None of the values below was calculated or measured; each is a machine-learned estimate of what the named method would yield. Some random noise has been added.

Q: What is the ML-predicted HSE06 binding energy for the 1NN complex of one Li atom in place of a host Al atom with Sn occupying one Al site in zinc-blende AlAs (remark: all defects neutral)? A: 2.2 eV.
For a cluster of one N and two Ga substituted next to a vacancy in Ge (Fd-3m), we find the ML-predicted HSE06 total binding energy (energy released on assembling the neutral cluster from isolated neutral defects) to be about 2.6 eV.
At the ML-predicted r2SCAN level, the segregation energy (minimum dopant energy over interface sites minus its energy within the semiconductor) for the Pt_i defect at the interface that Si(111) forms with Pt2Si (ThH2 type) (remark: an idealized interface) is -1.4 eV.
Evaluating the interfacial work of separation (both surfaces relaxed, impurity retained by the one that binds it more strongly) for the Fe(110)/Co2Si-type Ni2Si(210) junction incorporating 1/3 ML of Cr (remark: not checked against measurements) with ML-predicted r2SCAN gives 4.2 J/m2.
For the Al_Si substitutional defect at the buried interface of LaGe-covered Si(111) (remark: an idealized interface), the energy of segregation (dopant at the optimal interface site minus dopant in the semiconductor) expected from ML-predicted r2SCAN is -0.9 eV.
The predicted segregation energy per dopant atom for Bi occupying one Si site at the interface of SiGe(001) with an overlayer of HfSi2 (C49) (remark: an idealized interface), using ML-predicted r2SCAN, is -0.9 eV.
Evaluating the defect-pair binding energy (all species neutral, positive for attraction) for N substituting for S next to an extra Zn atom on the monolayer in monolayer MoS2 with ML-predicted HSE06 gives 2.77 eV.
The entry for one Zn atom in an interstitial position in the first coordination shell of an extra Hf atom between lattice sites in rutile TiO2 records the ML-predicted HSE06 neutral binding energy (referenced to the two isolated neutral defects, positive if pairing is favoured) as about -1.2 eV.
For In at a site normally held by Ge paired with interstitial Li at nearest-neighbour distance in germanium (remark: all defects neutral), the binding energy at the ML-predicted HSE06 level of theory is about 1.4 eV.
If ML-predicted r2SCAN is used for substitutional In at the plane of contact between W and Si(111) (remark: an idealized interface), the resulting segregation energy (best interface site versus semiconductor bulk, negative values favour pile-up) is about -1.0 eV.
The predicted interstitial binding energy (relative to the existing neutral cluster and a distant neutral interstitial, positive if bound) for the defect in germanium made by adding Pt at an interstitial site to a vacant site bordered by one Zn in substitutional positions, using ML-predicted HSE06, is 3.8 eV.
Entry for the Fe(110)/ZnF2(110) (rutile structure) interface with B at 0.57 monolayer coverage (remark: this method failed a lab check: a work of adhesion's change between two substrates): ML-predicted r2SCAN+rVV10 separation energy per unit area (after relaxation, impurity kept on the side that minimizes the energy) = 0.5 J/m2.
Our ML-predicted r2SCAN+rVV10 estimate of the impurity-modified work of separation for Ag(111) on Hf-ended HfB2(0001) (aluminium diboride structure) with 3.4e14 N atoms per square centimetre between them (remark: this method has passed no lab check, and failed one on pairs that react) is 2.5 J/m².
Going by ML-predicted HSE06, the pair binding energy (neutral charge states, negative if unbound) for Be on the Ce sublattice and the Sn-on-Ce substitution side by side in CeO2 (Fm-3m) should be about 2.60 eV.
Estimated work of adhesion (energy per area to part the interface into relaxed surfaces, leaving the impurity where the energy is lower) for Ti(0001) on BaO-ended BaZrO3(001) (cubic perovskite structure) with H at 0.33 monolayer coverage between them (remark: not checked against measurements) (ML-predicted r2SCAN): 1.2 J/m².
The ML-predicted HSE06 prediction for the binding energy (neutral pair relative to its separate neutral parts, positive if bound) of the Cu_Cd substitutional defect and N substituting for Te in adjacent positions in the CdTe (F-43m) lattice is about -0.2 eV.
